Estimates, from a fitted model

# ML-estimated volume per atom [Å³ per atom]; ML-estimated volume modulus [GPa]; ML-estimated coefficient of thermal conductivity [W/(m K)]; ML-estimated point of fusion [kelvins]; ML-estimated Debye temperature θ_D [K]
RbK3O2 | 22.4, 30.7, 1.68, 945, 254
Al3Cd5ClO9 | 13.55, 121, 3.06, 1679, 363
TlP3MnS6 | 23.2, 22.7, 1.23, 777, 204
H$_2$V$_3$ClNF$_2$ | 11.42, 55, 3.63, 1233, 389
TaSn$_2$H$_3$CCl$_2$O$_3$ | 16.29, 24.6, 1.30, 654, 202
Tb$_{10}$H$_7$S | 19.09, 66, 3.83, 1402, 254
BaNb$_3$C$_{18}$O$_{38}$ | 14.50, 18.8, 2.80, 703, 293
GdPtSn (space group Pnma) | 21.9, 112, 13.5, 1902, 225
C$_2$H$_5$N$_3$OSe | 11.00, 11.1, 1.58, 407, 238
TiSO$_4$ | 12.68, 34.5, 2.59, 927, 402
Sr$_2$Mg$_3$(ClO$_2$)$_2$ | 15.48, 76, 2.79, 1677, 423
La$_3$AlI$_3$ | 36.8, 33.4, 2.10, 1311, 169
Lu$_4$RuMg | 24.9, 69, 2.68, 1281, 205
K$_7$Mn$_{12}$Sb$_{12}$ | 28.4, 27.2, 2.99, 1133, 191
Mn$_2$HgAs$_2$ | 20.3, 48.6, 3.83, 1060, 211
Al$_7$H$_6$O$_3$Ge | 12.71, 49.5, 4.36, 949, 495
C$_{10}$H$_4$B$_2$O$_7$W | 12.54, 17.0, 3.91, 672, 297
CoO$_{0.04}$N$_{0.96}$ | 9.68, 200, 28.4, 1386, 441
MgS$_2$O$_6$F$_2$ (magnesium fluorosulfate) (space group P$\bar{3}$) | 13.52, 22.4, 2.43, 550, 351
ordered Sn$_{0.5}$Ge$_{0.5}$O$_2$ | 10.64, 223, 36.9, 1726, 614
Cd$_6$SiH$_9$NO (space group P$\bar{1}$) | 12.99, 35.9, 1.15, 589, 233
Na$_8$SiP$_4$ (space group Fd$\bar{3}$m) | 23.2, 31.5, 1.76, 1128, 343
Cd$_3$Bi(SeO$_3$)$_2$O$_2$Cl | 15.93, 58, 1.06, 1144, 252
Ba$_2$ScInSe$_5$ | 28.6, 43.3, 0.79, 1477, 219